Estimated by a model fitted to DFT

{"formula": "orthorhombic Ru5Si3(100) deposited on D0a TaNi3(001)", "xc": "ML-r2SCAN+rVV10", "work of separation W_sep [J/m²]": 4.7}
{"formula": "hexagonal Sr(10-10) deposited on tetragonal Ba3SiO5(001)", "xc": "ML-r2SCAN+rVV10", "remark": "this method failed a lab check: work of separation", "work of separation W_sep [J/m²]": 0.7}
{"formula": "P4/mbm Nb3Si2(111) on P63/mmc Ti2AlN(0001)", "xc": "ML-r2SCAN+rVV10", "work of separation W_sep [J/m²]": 4.2}
{"formula": "I4/mcm Ni2B(101) on Cmcm SrSn(010)", "xc": "ML-r2SCAN+rVV10", "work of separation W_sep [J/m²]": 1.9}
{"formula": "Be(0001)/HfC(110) interface", "xc": "ML-r2SCAN+rVV10", "remark": "this method has passed no lab check, and failed one on pairs that react", "work of separation W_sep [J/m²]": 3.9}
{"formula": "Fd-3m ScNi2(100) on R-3m SrZrN2(10-14)", "xc": "ML-r2SCAN+rVV10", "remark": "this method failed a lab check: work of separation", "work of separation W_sep [J/m²]": 2.5}
{"formula": "CsCl-type TmTl(100) deposited on tetragonal Y2BiO2(103)", "xc": "ML-r2SCAN+rVV10", "work of separation W_sep [J/m²]": 2}
{"formula": "rhombohedral PtTe(0001) deposited on cubic GaAs(111)B", "xc": "ML-r2SCAN+rVV10", "remark": "this method failed a lab check: work of separation", "work of separation W_sep [J/m²]": 0.5}
{"formula": "tetragonal V8N(100) deposited on cubic CaSe(100)", "xc": "ML-r2SCAN+rVV10", "remark": "this method failed a lab check: work of separation", "work of separation W_sep [J/m²]": 1.5}
{"formula": "hexagonal LaGa2(10-11) deposited on trigonal MgAl2C2(0001)", "xc": "ML-r2SCAN+rVV10", "remark": "this method failed a lab check: work of separation", "work of separation W_sep [J/m²]": 1.5}
{"formula": "monoclinic Ni3Sn4(001) deposited on bcc Na(100)", "xc": "ML-r2SCAN+rVV10", "work of separation W_sep [J/m²]": 1}
{"formula": "Fm-3m Ni(111) on Pn-3m Ag2O(110)", "xc": "ML-r2SCAN+rVV10", "remark": "this method failed a lab check: work of separation", "work of separation W_sep [J/m²]": 2.5}
{"formula": "I4/m Nb5Se4(110) on I41/amd Sn(110)", "xc": "ML-r2SCAN+rVV10", "work of separation W_sep [J/m²]": 0.9}
{"formula": "P2/c YTaO4(001) on Pnma GdScO3(110)", "xc": "ML-r2SCAN+rVV10", "work of separation W_sep [J/m²]": 2.1}
{"formula": "P-4m2 InGaP2(100) [zincblende (110)] on F-43m CdS(110)", "xc": "ML-r2SCAN+rVV10", "work of separation W_sep [J/m²]": 1.4}
{"formula": "P-31m Ta2N(0001) on P-31c Ti6O(0001)", "xc": "ML-r2SCAN+rVV10", "work of separation W_sep [J/m²]": 7.2}
{"formula": "P42/mnm Ti2N(110) on P63mc ZnO(11-20)", "xc": "ML-r2SCAN+rVV10", "remark": "this method failed a lab check: work of separation", "work of separation W_sep [J/m²]": 3.5}
{"formula": "cubic ZrC(100) deposited on orthorhombic SrCaGe(100)", "xc": "ML-r2SCAN+rVV10", "remark": "this method failed a lab check: work of separation", "work of separation W_sep [J/m²]": 0.9}
{"formula": "orthorhombic NiGe(001) deposited on tetragonal ZrO2(100)", "xc": "ML-r2SCAN+rVV10", "remark": "this method failed a lab check: work of separation", "work of separation W_sep [J/m²]": 1.5}
{"formula": "P21/m ZrTe3(10-1) on P-6m2 TaN(10-10)", "xc": "ML-r2SCAN+rVV10", "work of separation W_sep [J/m²]": 0.5}
{"formula": "cubic FeNi3(100) deposited on tetragonal Rb2CaH4(001)", "xc": "ML-r2SCAN+rVV10", "remark": "this method failed a lab check: work of separation", "work of separation W_sep [J/m²]": 0.7}
{"formula": "hexagonal HfB2(10-11) deposited on zinc-blende AlSb(111)B", "xc": "ML-r2SCAN+rVV10", "remark": "this method failed a lab check: work of separation", "work of separation W_sep [J/m²]": 1.7}
{"formula": "orthorhombic Y4C5(010) deposited on monoclinic HfSe3(001)", "xc": "ML-r2SCAN+rVV10", "remark": "this method failed a lab check: work of separation", "work of separation W_sep [J/m²]": 1.9}
{"formula": "cubic TbHg(100) deposited on orthorhombic BaZnF4(110)", "xc": "ML-r2SCAN+rVV10", "remark": "this method failed a lab check: work of separation", "work of separation W_sep [J/m²]": 1.9}